# Neural-network predictions for materials that may not exist (not simulated directly)

ML-r²SCAN gives amorphous La39Si32Y29 oxide (remark: a learned potential made the glass) a static relative permittivity of 16.5. ML-r²SCAN predicts that amorphous Si80Ni20 oxynitride with 16% N (remark: a learned potential made the glass) has a static relative permittivity of 5.37.